{"compound": "amorphous Si₀.₆₄Ga₀.₃₆O₀.₅₁N₀.₈₇", "method": "ML-r²SCAN", "remark": "a learned potential made the glass", "low-frequency dielectric constant": 9}
{"compound": "amorphous SiO₂-Al₂O₃-B₂O₃ (molar ratio 90.7:6.6:2.7)", "method": "ML-r²SCAN", "remark": "a learned potential made the glass", "low-frequency dielectric constant": 4.0}
{"compound": "amorphous TiO₂-HfO₂ (47 mol% HfO₂, balance TiO₂)", "method": "ML-r²SCAN", "remark": "a learned potential made the glass", "low-frequency dielectric constant": 24}
{"compound": "amorphous SiO₂-HfO₂-Nb₂O₅ (molar ratio 53.7:32:14.3)", "method": "ML-r²SCAN", "remark": "a learned potential made the glass", "low-frequency dielectric constant": 9}
{"compound": "amorphous Ta₀.₅₆Si₀.₄₄O₁.₉₂N₀.₂₄", "method": "ML-r²SCAN", "remark": "a learned potential made the glass", "low-frequency dielectric constant": 11}
{"compound": "amorphous Zr59Hf30Ge11 oxide", "method": "ML-r²SCAN", "remark": "a learned potential made the glass", "low-frequency dielectric constant": 20}
{"compound": "amorphous Si81N19 oxynitride with 48% N", "method": "ML-r²SCAN", "remark": "a learned potential made the glass", "low-frequency dielectric constant": 7.1}
{"compound": "amorphous Sc₂O₃-HfO₂ (molar ratio 43.9:56.1)", "method": "ML-r²SCAN", "remark": "a learned potential made the glass", "low-frequency dielectric constant": 20}
{"compound": "amorphous Ta₂O₅-La₂O₃ (molar ratio 52:48)", "method": "ML-r²SCAN", "remark": "a learned potential made the glass", "low-frequency dielectric constant": 21}
{"compound": "amorphous Ta₂O₅-CaO-B₂O₃ (molar ratio 58.2:36.1:5.7)", "method": "ML-r²SCAN", "remark": "a learned potential made the glass", "low-frequency dielectric constant": 16}
{"compound": "amorphous Si87Ni13 oxynitride with 11% N", "method": "ML-r²SCAN", "remark": "a learned potential made the glass", "low-frequency dielectric constant": 4.7}
{"compound": "amorphous Zr40Co40Si20 oxynitride with 30% N", "method": "ML-r²SCAN", "remark": "a learned potential made the glass", "low-frequency dielectric constant": 18}